Machine-learning estimates, not calculations

{"compound": "quartz (SiO2)", "space_group": "#154", "system": "P-on-Si substitution next to an Y-on-Si substitution", "method": "estimated HSE06 hybrid DFT", "binding energy (positive if they attract) (Fermi level at mid-gap) [eV]": 1.63}
{"compound": "w-AlN", "system": "Fe-on-Al substitution next to a Ti-on-Al substitution", "method": "ML-estimated HSE06 hybrid DFT", "binding energy (positive if they attract) (Fe_Al(0) + Ti_Al(+1) → Fe_Al–Ti_Al(+1)) [eV]": 0.05}
{"compound": "sapphire (Al2O3)", "system": "As-on-Al substitution next to an Y-on-Al substitution", "method": "ML-predicted HSE06 hybrid DFT", "binding energy (positive if they attract) (As_Al(-2) + Y_Al(0) → As_Al–Y_Al(-2)) [eV]": 0.47}
{"compound": "2H-WS2", "system": "C-on-S substitution next to a Zr-on-W substitution", "method": "ML-HSE06 hybrid DFT", "remark": "shallow levels aren't counted", "transition level above valence band (-1/-2) [eV]": 0.82}
{"compound": "wurtzite GaN", "system": "Hf-on-Ga substitution next to a W-on-Ga substitution", "method": "ML-HSE06 hybrid DFT", "binding energy (positive if they attract) (Hf_Ga(+1) + W_Ga(0) → Hf_Ga–W_Ga(+1)) [eV]": 0.29}
{"compound": "monoclinic ZrO2", "space_group": "P21/c", "system": "Cl on O's site next to W on Zr's site", "method": "ML-predicted HSE06 hybrid DFT", "binding energy (positive if they attract) (Cl_O(+3) + W_Zr(+2) → Cl_O–W_Zr(+5)) [eV]": -0.9}
{"compound": "hexagonal BN", "system": "Li-on-B substitution next to H at an interstitial site", "method": "ML-HSE06 hybrid DFT", "binding energy (positive if they attract) (between neutral defects) [eV]": 5.47}
{"compound": "MgO", "space_group": "Fm-3m", "system": "Cr migration by the interstitial mechanism, rock-salt, charge 0", "method": "ML-estimated r2SCAN meta-GGA", "migration barrier [eV]": 0.61}
{"compound": "polar orthorhombic HfO2", "space_group": "#29", "system": "Si-on-Hf substitution next to Fe at an interstitial site", "method": "ML-HSE06 hybrid DFT", "remark": "shallow levels aren't counted", "transition level above valence band (-3/-4) [eV]": 5.64}
{"compound": "rutile GeO2", "system": "Al-on-Ge substitution next to a Cu-on-Ge substitution", "method": "ML-HSE06 hybrid DFT", "binding energy (positive if they attract) (Fermi level at the valence band's top) [eV]": 0.65}
{"compound": "Sc2O3", "space_group": "Ia-3", "system": "Cd migration by the interstitial mechanism, bixbyite, charge +2", "method": "ML-r2SCAN meta-GGA", "migration barrier [eV]": 1.29}
{"compound": "Ga2O3", "space_group": "#12", "system": "Ta diffusing interstitially, β-phase, 1+ charge state", "method": "ML-r2SCAN meta-GGA", "migration barrier [eV]": 1.17}